Predictions of a model fitted to DFT for known or invented materials (not simulated directly).

* Ti4N2AsAg [P-6m2]: ML-DFT (r2SCAN) interband ε2 (1.5 eV) 26.6
* Ag4Zr2As5 [R-3m]: ML-r2SCAN+rVV10 interband ε2 (1.5 eV) 19.8
* MgSb2P [P4mm]: ML-r2SCAN+rVV10 interband ε2 (1.5 eV) 7.6
* YFe6Co2Mo4 [C2]: ML-DFT (r2SCAN) interband ε2 (1.5 eV) 37.6
* U2Pd2Au3 [Cmcm]: ML-DFT (r2SCAN) interband ε2 (1.5 eV) 24.6
* Ni8AlSi2 [R-3c]: ML-DFT (r2SCAN) interband ε2 (1.5 eV) 25.4
* Hf4ScIn4GaRu10 [P4/mbm]: ML-DFT (r2SCAN) interband ε2 (1.5 eV) 12.6
* Cd6O5F [C2/m]: ML-DFT (r2SCAN) interband ε2 (1.5 eV) 0.272
* RhCa3Ta3 [R-3m]: ML-DFT (r2SCAN) interband ε2 (1.5 eV) 19.2
* Sb3Te2Pd4 [Cmc21]: ML-r2SCAN+rVV10 interband ε2 (1.5 eV) 29.9
* Nd15Sc4Ga7Ir2Pd [I4/m]: ML-DFT (r2SCAN) interband ε2 (1.5 eV) 27.3
* CaCu3Ta2 [Cmcm]: ML-DFT (r2SCAN) interband ε2 (1.5 eV) 23.6
* AuSr4Zn2 [Cmmm]: ML-DFT (r2SCAN) interband ε2 (1.5 eV) 13.0
* CoGeS2 [R-3m]: ML-DFT (r2SCAN) interband ε2 (1.5 eV) 17.6
* SrRhGa6 [P-62m]: ML-DFT (r2SCAN) interband ε2 (1.5 eV) 25.9
* Sc4Ta2In3N3 [C2/c]: ML-DFT (r2SCAN) interband ε2 (1.5 eV) 23.2